According to ML-DFT-r2SCAN, GdSi in contact with InAs (110) has an interface energy per unit area of -0.42 J/m^2.

According to ML-r²SCAN+D3, non-crystalline Ga11Sb33Se56 (remark: a learned potential made the glass) has a formation energy per atom of -0.29 eV per atom.